Estimated by a model fitted to DFT

formula  system  functional  migration barrier [eV]
diamond-cubic Si  migration of the Se_Si–V_Si pair, charge state -1  surrogate r²SCAN  1.72